Within ML-HSE06, monoclinic CaSi4O9 [No. 12] is found to have an estimated band gap of 6.7 eV.
NdInVN3 [Imm2] was studied in ML-HSE06 (remark: 4f levels left out), where its estimated band gap equals 0.4 eV.
Within ML-HSE06, Sr3Ce2ZrAs6 [C2/m] is found to have an estimated band gap of 0.8 eV.
trigonal Sc2H2TeS [No. 164] was studied in ML-HSE06, where its estimated band gap equals 0.9 eV.
Within ML-HSE06, rhombohedral ordered Sn1.875Ge0.125Sc2O7 [No. 166] is found to have an estimated band gap of 4.7 eV.
Within ML-HSE06, Ca4Ti3O10 [I4/mmm] is found to have an estimated band gap of 3.5 eV.
Within ML-HSE06, monoclinic Ta3VO10 [No. 14] is found to have an estimated band gap of 3.5 eV.
trigonal Li2ZrF6 (dilithium hexafluorozirconate) [No. 150] was studied in ML-HSE06, where its estimated band gap equals 9.1 eV.
Within ML-HSE06, Li2Ba3Zr(PO4)4 [P-3] is found to have an estimated band gap of 5.9 eV.
orthorhombic Ca2HgF6 [No. 71] was studied in ML-HSE06, where its estimated band gap equals 5.2 eV.
tetragonal K3Nb2O6F [No. 139] was studied in ML-HSE06, where its estimated band gap equals 3.0 eV.
Within ML-HSE06, Sc4Te4Se [C2/m] is found to have an estimated band gap of 0.0 eV.